ML-DFT-r2SCAN gives BeNi₂La₃B₆ [Cmmm] a net moment of 0.000 μB per atom.